Surrogate-model predictions

Pm-3m FeRh(111) on I4/mmm La2BiO2(101) | ML-estimated r2SCAN+rVV10 | interfacial work of separation 2.15 J/m²